Estimates from a network trained on simulations for real and hypothetical materials (not first-principles results):

Compound, Space group, System, Method, Surface energy σ [J/m^2]
CuSr4BiTe3(013), Pnma, -, ML-r²SCAN+rVV10, 0.6
Ce3Si2S8Br, C2/c, (100) surface, ML-DFT-r2SCAN, 0.4
Zn2Be3Te5, C2, (11-2) surface, ML-r²SCAN+rVV10, 0.5
TlN2F3(001), P21/m, -, ML-r²SCAN+rVV10, 0.2